Estimated by a model fitted to DFT

| Formula | Functional | Remark | W$_{sep}$ [J m-2] |
|---|---|---|---|
| t-HfO$_2$ (001) on top of BaH$_2$ (100) | ML-estimated r2SCAN+rVV10 | - | 1.27 |
| Nb$_3$Ge (110) on top of ZnSe (110) | ML-estimated r2SCAN+rVV10 | this method failed a lab check: work of separation | 2.13 |
| Sc$_3$InN (100) on top of hexagonal CuAlO$_2$ (10-10) | ML-estimated r2SCAN+rVV10 | this method failed a lab check: work of separation | 1.6 |
| CrO$_2$ (101) on top of TaC (100) | ML-estimated r2SCAN+rVV10 | - | 2.2 |
| ThN (100) on top of Sr$_2$GeSe$_4$ (100) | ML-estimated r2SCAN+rVV10 | this method failed a lab check: work of separation | 1.36 |
| Ni$_3$Se$_2$ (01-12) on top of Pb (100) | ML-estimated r2SCAN+rVV10 | - | 0.77 |
| Ti$_2$O (0001) on top of W$_2$C (010) | ML-estimated r2SCAN+rVV10 | - | 5.6 |
| Fm-3m ZrC(100) on Fd-3m Ca2Ta2O7(100) | ML-estimated r2SCAN+rVV10 | this method failed a lab check: work of separation | 1.12 |
| KSmS$_2$ (10-14) on top of InGaAs$_2$ (100) [zincblende (110)] | ML-estimated r2SCAN+rVV10 | - | 0.58 |
| P4/nmm Ta2Se(001) on I4/mmm La2BiO2(103) | ML-estimated r2SCAN+rVV10 | - | 0.65 |
| Ba$_2$Nb$_5$O$_9$ (001) on top of rhombohedral BaTiO$_3$ (11-20) | ML-estimated r2SCAN+rVV10 | this method failed a lab check: work of separation | 1.3 |
| Dy (0001) on top of Sb$_2$Te (0001) | ML-estimated r2SCAN+rVV10 | - | 1.92 |
| PtSi (101) on top of CaCd$_2$Sb$_2$ (10-11) | ML-estimated r2SCAN+rVV10 | this method failed a lab check: work of separation | 1.31 |
| hexagonal MoS$_2$ (0001) on top of BiTaO$_4$ (010) | ML-estimated r2SCAN+rVV10 | - | 0.25 |
| CrB (010) on top of NbIr (100) | ML-estimated r2SCAN+rVV10 | - | 5.56 |
| PrB$_6$ (111) on top of Au (100) | ML-estimated r2SCAN+rVV10 | - | 1.86 |
| P63/mcm Ti5Si3(10-11) on P-3m1 CaMg2Bi2(10-11) | ML-estimated r2SCAN+rVV10 | this method failed a lab check: work of separation | 1.59 |
| Pm-3m NbRh3(100) on R-3m Ba3As2O8(01-12) | ML-estimated r2SCAN+rVV10 | this method failed a lab check: work of separation | 1.09 |
| Ba$_2$SnO$_4$ (001) on top of WSe$_2$ (0001) | ML-estimated r2SCAN+rVV10 | - | 0.42 |
| Al (100) on top of AgAlS$_2$ (101) | ML-estimated r2SCAN+rVV10 | this method failed a lab check: work of separation | 1.33 |
| Ti$_3$AlC (100) on top of YSe (100) | ML-estimated r2SCAN+rVV10 | - | 2.26 |
| K (110) on top of TaN (10-11) (P-6m2) | ML-estimated r2SCAN+rVV10 | - | 0.97 |
| Hf$_2$Si (101) on top of CoSn$_2$ (101) | ML-estimated r2SCAN+rVV10 | - | 2.89 |
| Ag (100) on top of KNbO$_3$ (100) | ML-estimated r2SCAN+rVV10 | this method failed a lab check: work of separation | 0.37 |